Surrogate-model predictions

Calculations on Hf occupying one In site as a nearest neighbour of Ca substituting for In in bixbyite In2O3 (Ia-3) with estimated HSE06 (remark: shallow levels aren't counted) yield a +1/0 thermodynamic level (from VBM) of 0.32 eV. With ML-predicted HSE06, we obtain for beryllium substituting for germanium paired with a vacant germanium site in rutile GeO2 (remark: shallow levels aren't counted) a ε(-3/-4) referenced to the valence band edge of 2.29 eV.